# ML estimates

1. Sn<sub>5</sub>Au<sub>3</sub>La<sub>2</sub>(0 1 0) surface in Ibam, No. 72: ML-r2SCAN+rVV10 E<sub>vac</sub> − E<sub>F</sub> 4.14 eV